Surrogate-model predictions

{"formula": "Ni(001)/TaB(111) (CrB structure) stack", "xc": "ML-estimated r²SCAN+rVV10", "remark": "this method has passed no lab check, and failed one on pairs that react", "reversible work per unit area to separate the interface into two free surfaces [J m⁻²]": 4.68}
{"formula": "Ni3Ge(100) with a Cu(111) overlayer", "xc": "ML-estimated r²SCAN+rVV10", "work per unit area to separate the interface into two free surfaces [J m⁻²]": 4.26}
{"formula": "FePt(101) with an Y2BiO2(101) overlayer", "xc": "ML-estimated r²SCAN+rVV10", "work per unit area to separate the interface into two free surfaces [J m⁻²]": 1.48}
{"formula": "P63/mmc Ti2AlC(0001) on P63/mmc Zr2InN(0001)", "xc": "ML-estimated r²SCAN+rVV10", "work per unit area to separate the interface into two free surfaces [J m⁻²]": 3.85}
{"formula": "UO3(110) with a FeNi3(110) overlayer", "xc": "ML-estimated r²SCAN+rVV10", "remark": "this method failed a lab check: work of separation", "work per unit area to separate the interface into two free surfaces [J m⁻²]": 2.14}
{"formula": "CaWO4(101) with an Ag(111) overlayer", "xc": "ML-estimated r²SCAN+rVV10", "remark": "this method failed a lab check: work of separation", "work per unit area to separate the interface into two free surfaces [J m⁻²]": 0.54}
{"formula": "Ni3C(01-12) with an In(110) overlayer", "xc": "ML-estimated r²SCAN+rVV10", "work per unit area to separate the interface into two free surfaces [J m⁻²]": 3.07}
{"formula": "tetragonal GeO2(101) with a RuO2(100) overlayer", "xc": "ML-estimated r²SCAN+rVV10", "remark": "this method failed a lab check: work of separation", "work per unit area to separate the interface into two free surfaces [J m⁻²]": 2.33}
{"formula": "MgBr2(0001) with a Ni(111) overlayer", "xc": "ML-estimated r²SCAN+rVV10", "remark": "this method failed a lab check: work of separation", "work per unit area to separate the interface into two free surfaces [J m⁻²]": 0.38}
{"formula": "LaCuO3(01-12) with a Pt2Si(112) overlayer", "xc": "ML-estimated r²SCAN+rVV10", "work per unit area to separate the interface into two free surfaces [J m⁻²]": 2.74}
{"formula": "AlSb(110) with an Ar(100) overlayer", "xc": "ML-estimated r²SCAN+rVV10", "work per unit area to separate the interface into two free surfaces [J m⁻²]": 0.13}
{"formula": "NbIr(100) with a hexagonal C(0001) overlayer", "xc": "ML-estimated r²SCAN+rVV10", "work per unit area to separate the interface into two free surfaces [J m⁻²]": 1.74}
{"formula": "YB2(10-10) with a HoRh(110) overlayer", "xc": "ML-estimated r²SCAN+rVV10", "work per unit area to separate the interface into two free surfaces [J m⁻²]": 3.82}
{"formula": "BeO2H2(101) with a Mg3Sb2(10-11) overlayer", "xc": "ML-estimated r²SCAN+rVV10", "work per unit area to separate the interface into two free surfaces [J m⁻²]": 0.51}
{"formula": "SrCaSi(001) with a hexagonal La(0001) overlayer", "xc": "ML-estimated r²SCAN+rVV10", "remark": "this method failed a lab check: work of separation", "work per unit area to separate the interface into two free surfaces [J m⁻²]": 1.28}
{"formula": "Pt2Te3(0001) with a Nb2GaC(0001) overlayer", "xc": "ML-estimated r²SCAN+rVV10", "work per unit area to separate the interface into two free surfaces [J m⁻²]": 2.42}
{"formula": "Cu2SnS3(010) with a Cu2GeS3(010) overlayer", "xc": "ML-estimated r²SCAN+rVV10", "work per unit area to separate the interface into two free surfaces [J m⁻²]": 1.31}
{"formula": "YOF(0001) with an InSb(100) overlayer", "xc": "ML-estimated r²SCAN+rVV10", "work per unit area to separate the interface into two free surfaces [J m⁻²]": 0.28}
{"formula": "Se(10-10) with a TeO3(0001) overlayer", "xc": "ML-estimated r²SCAN+rVV10", "work per unit area to separate the interface into two free surfaces [J m⁻²]": 1.55}
{"formula": "Ru(0001) on TiSi(110) (FeB structure)", "xc": "ML-estimated r²SCAN+rVV10", "remark": "this method has passed no lab check, and failed one on pairs that react", "reversible work per unit area to separate the interface into two free surfaces [J m⁻²]": 4.26}
{"formula": "Ni(111) with a NbRh3(100) overlayer", "xc": "ML-estimated r²SCAN+rVV10", "work per unit area to separate the interface into two free surfaces [J m⁻²]": 5}
{"formula": "Pm-3m NbO(100) on P4/nmm LaOF(100)", "xc": "ML-estimated r²SCAN+rVV10", "remark": "this method failed a lab check: work of separation", "work per unit area to separate the interface into two free surfaces [J m⁻²]": 1.32}
{"formula": "TaSi2(0001) with a MgPd(100) overlayer", "xc": "ML-estimated r²SCAN+rVV10", "work per unit area to separate the interface into two free surfaces [J m⁻²]": 3.48}
{"formula": "PrCd(100) with a BaNbO3(100) overlayer", "xc": "ML-estimated r²SCAN+rVV10", "work per unit area to separate the interface into two free surfaces [J m⁻²]": 2.04}
{"formula": "Cmce Ga(111) on Pm-3m LaPb3(110)", "xc": "ML-estimated r²SCAN+rVV10", "work per unit area to separate the interface into two free surfaces [J m⁻²]": 1.48}
{"formula": "Ir(111)/Nb-terminated Nb2AlC(0001) (211 MAX structure) stack", "xc": "ML-estimated r²SCAN+rVV10", "remark": "this method has passed no lab check, and failed one on pairs that react", "reversible work per unit area to separate the interface into two free surfaces [J m⁻²]": 6.22}
{"formula": "Rh(001)/AlN(11−20) (wurtzite structure) stack", "xc": "ML-estimated r²SCAN+rVV10", "remark": "this method failed its lab check", "reversible work per unit area to separate the interface into two free surfaces [J m⁻²]": 2.7}
{"formula": "Cmcm CaAg(111) on I4/mmm TaNi2(001)", "xc": "ML-estimated r²SCAN+rVV10", "work per unit area to separate the interface into two free surfaces [J m⁻²]": 2.66}
{"formula": "KF(100) with a GeSe(100) overlayer", "xc": "ML-estimated r²SCAN+rVV10", "work per unit area to separate the interface into two free surfaces [J m⁻²]": 0.26}
{"formula": "R-3m RbErS2(0001) on P63/mmc MoTe2(0001)", "xc": "ML-estimated r²SCAN+rVV10", "work per unit area to separate the interface into two free surfaces [J m⁻²]": 0.23}
{"formula": "Pnma NiSi(111) on Pnma Ni2Ge(001)", "xc": "ML-estimated r²SCAN+rVV10", "work per unit area to separate the interface into two free surfaces [J m⁻²]": 4.55}
{"formula": "SrIn2O4(001) with a TaGe2(10-10) overlayer", "xc": "ML-estimated r²SCAN+rVV10", "remark": "this method failed a lab check: work of separation", "work per unit area to separate the interface into two free surfaces [J m⁻²]": 1.99}